Surrogate-model predictions

surrogate r²SCAN+rVV10 predicts that the MAX-phase V₂GaC(0001)/P-Ti₃AlC(100) interface has an ideal work of separation (W_sep) of 4.64 J m⁻². surrogate r²SCAN+rVV10 gives Im-3m Ta(110) on Pnnm Ti2Se(110) an ideal work of separation (W_sep) of 3.57 J m⁻². surrogate r²SCAN+rVV10 predicts that the cubic CoAl(110)/rhombohedral MoB₂(101̄1) interface has an ideal work of separation (W_sep) of 4.59 J m⁻². surrogate r²SCAN+rVV10 gives P63/mmc MoS2(0001) on Fm-3m Li2S(110) an ideal work of separation (W_sep) of 0.27 J m⁻². surrogate r²SCAN+rVV10 gives the orthorhombic Cr₃C₂(001)/orthorhombic BaPd(010) interface an ideal work of separation (W_sep) of 1.43 J m⁻². surrogate r²SCAN+rVV10 gives Im-3m V(100) on Pm-3n W(111) an ideal work of separation (W_sep) of 5.74 J m⁻². surrogate r²SCAN+rVV10 predicts that Cmcm YSi(001) on C2/m MgMoO4(110) (remark: this method failed a lab check: work of separation) has an ideal work of separation (W_sep) of 0.91 J m⁻². surrogate r²SCAN+rVV10 predicts that the tetragonal MnIr(110)/hexagonal K₃Sb(101̄0) interface (remark: this method failed a lab check: work of separation) has an ideal work of separation (W_sep) of 1.22 J m⁻². surrogate r²SCAN+rVV10 gives the C49 ZrSi₂(021)/tetragonal Ir₃Si(110) interface an ideal work of separation (W_sep) of 5.3 J m⁻². surrogate r²SCAN+rVV10 predicts that Fd-3m ZrW2(110) on Pnma GdGaO3(001) (remark: this method failed a lab check: work of separation) has an ideal work of separation (W_sep) of 3.18 J m⁻². surrogate r²SCAN+rVV10 predicts that C2/m Hf2Te(001) on R-3m Ge4As2Te7(0001) (remark: this method failed a lab check: work of separation) has an ideal work of separation (W_sep) of 0.84 J m⁻². surrogate r²SCAN+rVV10 gives the monoclinic Pd₅B₂(100)/rhombohedral MgB₉N(0001) interface (remark: this method failed a lab check: work of separation) an ideal work of separation (W_sep) of 2.97 J m⁻². surrogate r²SCAN+rVV10 gives the cubic PtSn₂(110)/trigonal Ti₃O(0001) interface an ideal work of separation (W_sep) of 3.1 J m⁻². surrogate r²SCAN+rVV10 predicts that Fm-3m HfN(100) on I41/amd HfSiO4(110) (remark: this method failed a lab check: work of separation) has an ideal work of separation (W_sep) of 1.31 J m⁻². surrogate r²SCAN+rVV10 predicts that the orthorhombic CaTi₂O₄(001)/orthorhombic TiGe₂(010) interface has an ideal work of separation (W_sep) of 1.43 J m⁻². surrogate r²SCAN+rVV10 predicts that the cubic TiN(100)/orthorhombic CaTi₂O₄(001) interface has an ideal work of separation (W_sep) of 1.81 J m⁻².